Surrogate-model predictions

Within ML-r²SCAN+rVV10, R-3m CuInO2(01-12) on Fm-3m ScN(100) is found to have an ideal work of separation (W$_{sep}$) of 2 J/m2.
Within ML-r²SCAN+rVV10, magnesium chloride (0001) with a Nb$_5$Te$_4$(110) overlayer (remark: this method failed a lab check: work of separation) is found to have an ideal work of separation (W$_{sep}$) of 0.1 J/m2.
copper(II) sulfide (0001) with a Ta$_3$B$_2$(100) overlayer was studied in ML-r²SCAN+rVV10, where its ideal work of separation (W$_{sep}$) equals 4.1 J/m2.
Within ML-r²SCAN+rVV10, copper gallium sulfide (110) with a Cu$_2$HgGeS$_4$(110) overlayer is found to have an ideal work of separation (W$_{sep}$) of 1 J/m2.
V$_2$B$_3$(111) with a TiAlN$_2$(001) [rock salt (100)] overlayer was studied in ML-r²SCAN+rVV10, where its ideal work of separation (W$_{sep}$) equals 3.2 J/m2.
Pm-3m TbZn(110) on Pm-3m ScAl3(110) was studied in ML-r²SCAN+rVV10, where its ideal work of separation (W$_{sep}$) equals 2.2 J/m2.
Within ML-r²SCAN+rVV10, magnesium diboride (10-10) with an YRh$_2$(111) overlayer is found to have an ideal work of separation (W$_{sep}$) of 3.7 J/m2.
α-W(111) with a ZrMo$_2$(111) overlayer was studied in ML-r²SCAN+rVV10, where its ideal work of separation (W$_{sep}$) equals 5.5 J/m2.
Within ML-r²SCAN+rVV10, trigonal lanthanum oxide (0001) with a niobium diantimonide (001) overlayer (remark: this method failed a lab check: work of separation) is found to have an ideal work of separation (W$_{sep}$) of 1.7 J/m2.
Within ML-r²SCAN+rVV10, I4/mcm Ni2B(101) on Fm-3m Ag(111) is found to have an ideal work of separation (W$_{sep}$) of 2.8 J/m2.
Within ML-r²SCAN+rVV10, La$_4$Ti$_3$O$_{12}$(10-14) with a Ba$_2$ZnO$_3$(001) overlayer is found to have an ideal work of separation (W$_{sep}$) of 1.5 J/m2.
Within ML-r²SCAN+rVV10, Ti$_2$GaN(10-10) with a MgPd(100) overlayer is found to have an ideal work of separation (W$_{sep}$) of 2.1 J/m2.